## Gd4AsN2(10-17) surface (space group R-3m, rhombohedral)
ML-RPBE results
RPBE E_ad(OH): -2.4 eV

## LiCuTe (space group R-3m), (0001) surface
ML-RPBE results
RPBE E_ad(CO): -0.3 eV

## Ag2Cr2USe6(110) surface (space group C2/m, monoclinic)
ML-RPBE results
RPBE adsorption energy of N: 1.1 eV

## TiNiPt2 (space group P4/mmm), (101) surface
ML-r2SCAN meta-GGA results
E_ad of H using r²SCAN: -0.7 eV

## Ti5Mo2Ga2N6(0001) surface (space group R-3m, rhombohedral)
an ML model of the study of adsorption in HSE06 (starting from r2SCAN's structures) results
H adsorption energy (HSE06): -0.3 eV

## Fe21Tc3Pd4Pt28C8(110) surface (space group P-42m, tetragonal)
ML-RPBE results
RPBE adsorption energy of O: 0.1 eV

## Bi4Rh2PbS4 (space group Amm2), (013) surface
ML-r2SCAN meta-GGA results
energy of adsorption of NH2 (r²SCAN meta-GGA): -0.1 eV

## Co3ZnGa3(100) surface (space group Ia-3d, cubic)
ML-BEEF-vdW, on RPBE's structures results
E_ads(S) from BEEF-vdW: -1.6 eV

## Sb5(PO4)6 (space group P1), (100) surface
ML-r2SCAN meta-GGA results
energy of adsorption of H2O (r²SCAN meta-GGA): -1.1 eV

## Rh3Zn7(31-1) surface (space group C2/m, monoclinic)
ML-RPBE results
RPBE adsorption energy of S: -1.0 eV

## PdSn2 (space group Pnnm), (101) surface
ML-RPBE results
RPBE adsorption energy of O: 0.9 eV

## Pd2RhY3(0001) surface (space group R-3m, rhombohedral)
ML-RPBE results
RPBE E_ad(OH): -1.8 eV